ML-r2SCAN gives LaZr3SbAs2 (P3m1) a Drude plasma frequency of 2.22 eV.